{"formula": "AlAsN2Ti4", "sg": "No. 187", "xc": "ML-r²SCAN", "imaginary part of the interband dielectric function at 5 eV": 9.9}
{"formula": "ordered Ho2Te0.5S0.5C", "sg": "No. 156", "xc": "ML-r²SCAN", "imaginary part of the interband dielectric function at 5 eV": 7.54}
{"formula": "Sc8IrAu2", "sg": "C2/m", "xc": "ML-r²SCAN", "imaginary part of the interband dielectric function at 5 eV": 6.91}
{"formula": "Sc4HfZn5", "sg": "P4/mmm", "xc": "ML-r²SCAN", "imaginary part of the interband dielectric function at 5 eV": 6.69}
{"formula": "Ag3La4Sm", "sg": "No. 123", "xc": "ML-r²SCAN", "imaginary part of the interband dielectric function at 5 eV": 4.93}
{"formula": "Y2Ru2Si2N", "sg": "C2/m", "xc": "ML-r²SCAN", "imaginary part of the interband dielectric function at 5 eV": 7.91}
{"formula": "Cu11Ga", "sg": "No. 148", "xc": "ML-r²SCAN", "imaginary part of the interband dielectric function at 5 eV": 6.58}
{"formula": "Bi2Te", "sg": "No. 164", "xc": "ML-r2SCAN+rVV10", "imaginary part of the interband dielectric function at 5 eV": 2.86}
{"formula": "Co5Ga5Ir2La13Rh", "sg": "No. 115", "xc": "ML-r²SCAN", "imaginary part of the interband dielectric function at 5 eV": 7.30}
{"formula": "Co6Fe6Ge6K", "sg": "No. 174", "xc": "ML-r²SCAN", "imaginary part of the interband dielectric function at 5 eV": 7.17}
{"formula": "Ni8PPb2", "sg": "No. 12", "xc": "ML-r²SCAN", "imaginary part of the interband dielectric function at 5 eV": 8.30}
{"formula": "SrAg2InZn", "sg": "Imm2", "xc": "ML-r²SCAN", "imaginary part of the interband dielectric function at 5 eV": 3.87}
{"formula": "AlMg2Zr", "sg": "No. 67", "xc": "ML-r²SCAN", "imaginary part of the interband dielectric function at 5 eV": 8.09}
{"formula": "CuIrMg3PdY3", "sg": "No. 174", "xc": "ML-r²SCAN", "imaginary part of the interband dielectric function at 5 eV": 5.16}
{"formula": "LaZr2Fe9", "sg": "R-3m", "xc": "ML-r²SCAN", "imaginary part of the interband dielectric function at 5 eV": 8.15}
{"formula": "In2MoNY4", "sg": "No. 38", "xc": "ML-r²SCAN", "imaginary part of the interband dielectric function at 5 eV": 6.81}
{"formula": "Ba3Er3Nb3Zn2Pd7", "sg": "C2", "xc": "ML-r²SCAN", "imaginary part of the interband dielectric function at 5 eV": 6.64}
{"formula": "Ca4SbZn", "sg": "No. 123", "xc": "ML-r²SCAN", "imaginary part of the interband dielectric function at 5 eV": 5.00}
{"formula": "La4Ru2Pd", "sg": "R-3m", "xc": "ML-r²SCAN", "imaginary part of the interband dielectric function at 5 eV": 7.09}
{"formula": "BaNi5Sb", "sg": "No. 123", "xc": "ML-r²SCAN", "imaginary part of the interband dielectric function at 5 eV": 5.96}
{"formula": "CoIn2Mg6", "sg": "No. 166", "xc": "ML-r²SCAN", "imaginary part of the interband dielectric function at 5 eV": 2.19}
{"formula": "BaMg3Rh", "sg": "No. 11", "xc": "ML-r²SCAN", "imaginary part of the interband dielectric function at 5 eV": 2.47}
{"formula": "Ca2Ge (dicalcium germanide)", "sg": "No. 189", "xc": "ML-r²SCAN", "imaginary part of the interband dielectric function at 5 eV": 5.17}
{"formula": "BaGa4La", "sg": "No. 44", "xc": "ML-r²SCAN", "imaginary part of the interband dielectric function at 5 eV": 7.11}